ML estimates for possibly hypothetical materials (not first-principles results).

Compound  Space group  System  Theory  Ionization potential [eV]
RaBa3Al8O16  P-31m  (10-10) surface, from the bulk band edges  ML-r²SCAN  5.68